CdGa4P4Se (space group R3m), neutral Se vacancy (V_Se), Se-rich limit
functional: ML-DFT (r2SCAN)
formation enthalpy: 1.9 eV

MgSnAs2 (space group I-42d), neutral As vacancy (V_As), As-rich limit
functional: ML-DFT (r2SCAN)
formation enthalpy: 2.2 eV

Na3Sr2AlBi2Te2 (space group Ibam), neutral Te vacancy, Te-rich
functional: ML-r2SCAN+rVV10
formation enthalpy: 4.3 eV

ZrAl7W4N14 (space group Pmma), neutral Al vacancy (V_Al), Al-rich limit
functional: ML-DFT (r2SCAN)
formation enthalpy: 2.9 eV

HgZr6N4 (space group Cmcm), neutral N vacancy, N-rich
functional: ML-DFT (r2SCAN)
formation enthalpy: 3.6 eV

ScTi2N3 (space group P4/nmm), neutral N vacancy, N-rich
functional: ML-DFT (r2SCAN)
formation enthalpy: 3.1 eV

BaIrO3 (barium iridate) (space group P-1), neutral O vacancy (V_O), O-rich limit
functional: ML-DFT (r2SCAN)
formation enthalpy: 2.8 eV

SrMg2O3 (space group C2), neutral O vacancy (V_O), O-rich limit
functional: ML-r2SCAN+U
formation enthalpy: 6.5 eV